Estimated by a model fitted to DFT

According to ML-estimated r²SCAN+rVV10, a rhombohedral PtTe(0001)/rhombohedral NiCl2(0001) stack (remark: this method failed a lab check: work of separation) has an interfacial work of separation of 0.26 J/m2.
According to ML-estimated r²SCAN+rVV10, a tetragonal ZnSnP2(100)/cubic GaP(110) stack has an interfacial work of separation of 0.91 J/m2.
At the ML-estimated r²SCAN+rVV10 level, an α-Pt2Si(112)/cubic CsF(100) stack (remark: this method failed a lab check: work of separation) shows an interfacial work of separation of 0.41 J/m2.
According to ML-estimated r²SCAN+rVV10, Al(111) on CaWO4(112) (remark: this method failed a lab check: a work of adhesion's change between two substrates) has an interfacial work of separation of 0.65 J/m2.